At the ML-r²SCAN level, the (11-2) facet of monoclinic WTe<sub>3</sub> (P2<sub>1</sub>/c) shows a workfunction of 4.62 eV.
According to ML-HSE06 + SOC, the AlP<sub>0.5</sub>As<sub>0.5</sub>/Ge<sub>0.34375</sub>Si<sub>0.65625</sub> heterojunction on a (001) GaAs substrate (remark: this method failed a lab check) has a valence band offset ΔE<sub>v</sub> (positive if lower in Si<sub>0.65625</sub>Ge<sub>0.34375</sub>) of -0.86 eV.
According to ML-r²SCAN, monoclinic La<sub>3</sub>Pt<sub>8</sub>Sn<sub>3</sub> (C2/m) has a predicted band gap of 0.00 eV.
At the ML-r2SCANh level, triclinic Ni<sub>5</sub>Rh<sub>4</sub>W<sub>3</sub>O<sub>20</sub> (P-1) shows a high-frequency dielectric constant ε<sub>∞</sub> of 6.11.
According to ML-r²SCAN, amorphous Si53Zr34Hf13 oxynitride with 20% N (remark: a learned potential made the glass) has an ε<sub>s</sub> of 11.9.
At the ML-r2SCAN with HSE06 band edges level, Li on Zn's site in CdZn4Se4S (Imm2) (in the growth that favours it most) (remark: further charges may be stable) shows a formation energy (E<sub>F</sub> = E<sub>g</sub>/2) of 0.02 eV.
At the ML-PBEsol level, hexagonal Ta<sub>2</sub>BSb (P6<sub>3</sub>/mmc) shows a modulus of rigidity (G) of 114 GPa.
At the ML model of a dielectric-dependent hybrid + SOC level, the β-Ga<sub>1.5</sub>In<sub>0.5</sub>O<sub>3</sub>/β-Al<sub>1.25</sub>In<sub>0.5</sub>Ga<sub>0.25</sub>O<sub>3</sub> heterojunction on a (010) β-Al<sub>0.5</sub>In<sub>0.5</sub>GaO<sub>3</sub> substrate (remark: this method failed a lab check) shows a valence band offset ΔE<sub>v</sub> (positive if lower in β-Al<sub>1.25</sub>In<sub>0.5</sub>Ga<sub>0.25</sub>O<sub>3</sub>) of 0.17 eV.
According to ML-r²SCAN, orthorhombic MgC<sub>2</sub>O<sub>4</sub> (Pmn2<sub>1</sub>) has a r2SCAN electronic dielectric constant of 2.53.
At the ML-r²SCAN level, Rb2TiSi3O9 (P63/m) (remark: without LO-TO splitting) shows a highest phonon wavenumber at q = 0 (without LO–TO splitting) of 1146 1/cm.
At the ML-r²SCAN level, monoclinic Ca<sub>2</sub>Pd<sub>2</sub>Ag (C2/c) shows a bulk modulus B<sub>0</sub> of 67 GPa.
At the ML-r2SCAN+rVV10 level, cubic Ni<sub>3</sub>Rh<sub>4</sub>Se<sub>6</sub> (Fd-3m) shows a modulus of rigidity (G) of 49 GPa.
According to ML-HSE06, a S<sub>i</sub> center in monoclinic SrS<sub>2</sub>O<sub>5</sub> (P2<sub>1</sub>/c) (remark: further charges may be stable) has a trap level E<sub>t</sub> − E<sub>v</sub> (0/−) of 3.49 eV.
According to ML-r2SCAN with HSE06's shift, amorphous Al<sub>2</sub>O<sub>3</sub>–HfO<sub>2</sub>–Y<sub>2</sub>O<sub>3</sub> (38 mol% Al<sub>2</sub>O<sub>3</sub>, 54 mol% HfO<sub>2</sub>, 8 mol% Y<sub>2</sub>O<sub>3</sub>) (remark: a learned potential made the glass; this method failed a lab check) has a predicted Tauc gap energy E<sub>T</sub> of 5.79 eV.
At the ML-r²SCAN level, Ti5SbSe3 (Cm) shows a heat of formation of -0.99 eV atom⁻¹.
According to an ML model of a learned potential, amorphous Si<sub>19</sub>As<sub>12</sub>Sb<sub>17</sub>Se<sub>24</sub>S<sub>28</sub> (at.%) has a dens. of 3.39 g/cm3.
At the ML-r2SCAN+rVV10 level, InS (Pnnm) (temperature: 300) shows an isotropic average of the lattice thermal conductivity tensor at room temperature without isotopic disorder (phonon Boltzmann equation, r2SCAN meta-GGA) of 6.5 W/m-K.
At the ML-r²SCAN level, Tl in Cu at 700 K shows a GB segregation free energy of -0.73 eV.
According to ML-r²SCAN, tetragonal V<sub>3</sub>Nb<sub>4</sub>Ge (P4/mmm) has a predicted band gap of 0.00 eV.
At the ML-HSE06 level, triclinic P<sub>12</sub>Li<sub>10</sub>O<sub>4</sub> (P-1) shows a predicted band gap of 1.52 eV.
According to ML-r2SCAN+rVV10, CaLa2ZrO6 (R-3) has a predicted band gap of 4.79 eV.
At the ML-r²SCAN level, the amorphous Al<sub>2</sub>O<sub>3</sub>–Cd<sub>3</sub>Ba interface (remark: a learned potential made the glass; this method failed a lab check) shows a metal gate effective work function of 3.33 eV.
According to ML-HSE06, tetragonal Tl<sub>2</sub>BAsSe<sub>4</sub> (I4<sub>1</sub>22) has a high-frequency dielectric constant ε<sub>∞</sub> of 8.6.
According to ML-r²SCAN, scandium dissolved at low concentration in cubic In (Fm-3m) has an E<sub>sol</sub> relative to the pure solute element of -0.88 eV.
At the ML-r²SCAN level, tetragonal TiCu<sub>5</sub>Sn<sub>2</sub> (P4/mmm) shows a predicted band gap of 0.00 eV.
According to ML-r2SCAN+U, 2H delafossite AgAlO<sub>2</sub> (calculated at 300 K) has a k<sub>L</sub> (no isotope scattering) of 46 W/m-K.
At the ML-r²SCAN level, a neutral Al vacancy in Al2(SeO4)3 (R-3) (Al-rich) shows an E<sub>form</sub> of 14.00 eV.
At the ML-r2SCAN+rVV10 with HSE06 band edges level, CaTiO<sub>3</sub>(010) grown on Ca<sub>2</sub>PI(10-14) shows a valence band offset ΔE<sub>v</sub> (positive if lower in Ca<sub>2</sub>PI) of -3.04 eV.
At the ML-HSE06 level, a Si<sub>Fe</sub> center in rhombohedral In<sub>3</sub>FeO<sub>6</sub> (R-3) (remark: further charges may be stable) shows a trap level E<sub>t</sub> − E<sub>v</sub> (+/0) of 2.93 eV.
According to ML-PBEsol, Sc6Ga2C (P4/mmm) has a modulus of rigidity (G) of 60 GPa.
According to ML-r²SCAN, tetragonal In<sub>2</sub>AsSe (P4/mmm) has an intrinsic resistivity at 300 K of 17.8 μΩ·cm.
According to ML-r2SCAN+rVV10, amorphous HfO<sub>2</sub>–Y<sub>2</sub>O<sub>3</sub> (85.1 mol% HfO<sub>2</sub>, 14.9 mol% Y<sub>2</sub>O<sub>3</sub>) (remark: a learned potential made the glass) has a formation energy of -3.77 eV atom⁻¹.